Machine-learning estimates, not calculations

1. molybdenite (molybdenum disulfide) [P63/mmc], pair made of interstitial nickel and interstitial iron: ML-estimated HSE06 (remark: shallow levels aren't counted) ε(0/+) − Ev 1.23 eV
2. cubic diamond (carbon), pair made of interstitial potassium and a vacancy: surrogate HSE06 E_bind (energy cost of separating the pair) for neutral pair from neutral constituents 7.76 eV
3. hexagonal boron nitride, pair made of interstitial lithium and boron-site nickel: surrogate HSE06 E_bind (energy cost of separating the pair) for Ni_B (q = -1) + Li_i (q = +1) → (Ni_B–Li_i) (q = 0) 1.98 eV
4. cubic yttrium oxide, pair made of yttrium-site titanium and yttrium-site lanthanum: ML-HSE06 (remark: shallow levels aren't counted) ε(−/0) − Ev 5 eV
5. wurtzite ZnO [P63mc], As on O's site next to Zr on Zn's site: ML-predicted HSE06 E_bind (energy cost of separating the pair) for As_O (q = +1) + Zr_Zn (q = +2) → (As_O–Zr_Zn) (q = +3) -0.62 eV
6. alpha-quartz silica [P3221], pair made of silicon-site germanium and silicon-site calcium: ML-estimated HSE06 E_bind (energy cost of separating the pair) for Ca_Si (q = -1) + Ge_Si (q = 0) → (Ca_Si–Ge_Si) (q = -1) 0.2 eV
7. β-gallium oxide, pair made of gallium-site molybdenum and gallium-site lithium: ML-HSE06 E_bind (energy cost of separating the pair) for Li_Ga (q = -1) + Mo_Ga (q = +2) → (Li_Ga–Mo_Ga) (q = +1) 2.23 eV
8. rhombohedral lanthanum aluminate [R-3c], pair made of lanthanum-site tin and lanthanum-site silicon: ML-predicted HSE06 (remark: shallow levels aren't counted) ε(2+/3+) − Ev 0.08 eV
9. rutile TiO2 [P42/mnm], La on Ti's site next to Sn on Ti's site: estimated HSE06 (remark: shallow levels aren't counted) ε(−/0) − Ev 0.5 eV
10. silicon (Si), pair made of interstitial vanadium and interstitial chromium: surrogate HSE06 (remark: shallow levels aren't counted) ε(0/+) − Ev 1.06 eV
11. gallium nitride (GaN), Cd_i migration, charge state +2: estimated r²SCAN migration barrier 1.05 eV
12. alpha-alumina, pair made of aluminum-site cadmium and aluminum-site beryllium: ML-predicted HSE06 E_bind (energy cost of separating the pair) for Be_Al (q = 0) + Cd_Al (q = 0) → (Be_Al–Cd_Al) (q = 0) 0.72 eV
13. ordered Hf0.5Zr0.5O2 [Pc], pair made of zirconium-site scandium and hafnium-site rhenium, ordered alloy: ML-predicted HSE06 (remark: shallow levels aren't counted) ε(+/2+) − Ev 2.5 eV
14. germanium (Ge), pair made of interstitial sodium and antimony on a lattice site: ML-predicted HSE06 (remark: shallow levels aren't counted) ε(0/2+) − Ev 0.62 eV
15. monoclinic HfO2 [P21/c], vacancy of O next to interstitial Cu: estimated HSE06 (remark: shallow levels aren't counted) ε(3−/2−) − Ev 5.59 eV
16. CdTe [F-43m], I migration by the vacancy mechanism, zinc-blende, on Te's site, paired with a vacancy of Te, charge +1: ML-r²SCAN migration barrier 1.65 eV